{"formula": "NiGa–AlAs(001) interface", "xc": "ML-r²SCAN", "interface energy [J/m²]": 1.0}
{"formula": "NiSb–CdTe(001) interface", "xc": "ML-r²SCAN", "interface energy [J/m²]": 0.8}
{"formula": "Ti2AlC–AlGaN2(0001) interface", "xc": "ML-r²SCAN", "interface energy [J/m²]": -1.9}
{"formula": "ScSe–c-BN(110) interface", "xc": "ML-r²SCAN", "interface energy [J/m²]": 2.6}
{"formula": "Ru2B3–ZnTe(110) interface", "xc": "ML-r²SCAN", "interface energy [J/m²]": 1.3}
{"formula": "TaIr3–BP(110) interface", "xc": "ML-r²SCAN", "interface energy [J/m²]": 2.0}
{"formula": "V2Ga5 on Ge(110)", "xc": "ML-r²SCAN", "interface energy [J/m²]": 1.0}
{"formula": "ScRh–InAs(100) interface", "xc": "ML-r²SCAN", "interface energy [J/m²]": 0.4}